1. crystalline Rh3Pt on an a-HfO2 substrate, interfacial oxygen 2 nm⁻²: ML-r2SCAN (remark: a learned potential made the glass) unrelaxed work of separation 1.7 J/m²
2. Bi(0001) on In2O3(110) (bixbyite structure): ML-r2SCAN+rVV10 (remark: this method failed a lab check) work of separation 0.7 J/m²
3. Cu2Ag3Au3 in Immm, neutral Cu vacancy, Cu-rich: ML-r2SCAN defect formation energy 0.5 eV
4. cubic Co2MnSi (110) contact on hexagonal TlInS2 (10-10): ML-r2SCAN+rVV10 with HSE06 band edges (remark: this method failed a lab check) electron barrier 0.0 eV